These calculated values have been blurred a little, so none is exact

Q: What does approximate HSE06 give for the Be_C-Mg_C complex in diamond (C)?
A: The Fermi-level-dependent binding energy at mid-gap is 4.54 eV.

Q: What does approximate HSE06 give for Al on Si's site next to a vacancy of N in orthorhombic Si2N2O (remark: Al_Si–v_N can rearrange into a lower defect; v_N(0) can rearrange into a lower defect; v_N can rearrange into a lower defect)?
A: The binding energy when E_F lies at mid-gap is 1.55 eV.

Task: estimate the approximate HSE06 result for the Ca_Hf-Ta_Hf complex in baddeleyite-type HfO2 (remark: the host may rearrange around Ca_Hf–Ta_Hf(+1); the host may rearrange around Ca_Hf(0)).
Answer: binding energy evaluated at the host's own trapped hole's level -0.12 eV

Task: estimate the approximate HSE06 result for a N interstitial beside Al on the Ga site in wurtzite GaN.
Answer: pair binding energy at total charge +1 -0.09 eV